Machine-learning estimates, not calculations

{"formula": "tetragonal HfO₂(001) grown on KZnF₃(100)", "xc": "surrogate r2SCAN+rVV10", "work of separation per unit area [J/m²]": 1.35}
{"formula": "VN(100) grown on Cu₂ZnSnSe₄(100)", "xc": "surrogate r2SCAN+rVV10", "remark": "this method failed a lab check: work of separation", "work of separation per unit area [J/m²]": 0.8}
{"formula": "NiAl(110) grown on HfSi₂(010)", "xc": "surrogate r2SCAN+rVV10", "work of separation per unit area [J/m²]": 3.3}
{"formula": "NiAl(110) grown on Ir₄Si₅(001)", "xc": "surrogate r2SCAN+rVV10", "work of separation per unit area [J/m²]": 3.11}
{"formula": "I4/mmm Ba2ZrO4(001) on Pm-3m BaZrO3(100)", "xc": "surrogate r2SCAN+rVV10", "work of separation per unit area [J/m²]": 2.72}
{"formula": "Nb(110) grown on CuGaSe₂(110)", "xc": "surrogate r2SCAN+rVV10", "remark": "this method failed a lab check: work of separation", "work of separation per unit area [J/m²]": 2.52}
{"formula": "YPt₂(111) grown on ZrB₁₂(111)", "xc": "surrogate r2SCAN+rVV10", "work of separation per unit area [J/m²]": 4.75}
{"formula": "Pm-3m NbO(100) on Fm-3m Pb(110)", "xc": "surrogate r2SCAN+rVV10", "work of separation per unit area [J/m²]": 2.03}
{"formula": "Pt(111) grown on PbSe(110)", "xc": "surrogate r2SCAN+rVV10", "remark": "this method failed a lab check: work of separation", "work of separation per unit area [J/m²]": 1.64}
{"formula": "MoC(10-10) grown on Sc₂Si₂O₇(110)", "xc": "surrogate r2SCAN+rVV10", "remark": "this method failed a lab check: work of separation", "work of separation per unit area [J/m²]": 0.72}
{"formula": "GaAs(111)B grown on NaTmS₂(0001)", "xc": "surrogate r2SCAN+rVV10", "work of separation per unit area [J/m²]": 0.88}
{"formula": "Nb₂GaC(0001) grown on LiPb(11-20)", "xc": "surrogate r2SCAN+rVV10", "work of separation per unit area [J/m²]": 2.42}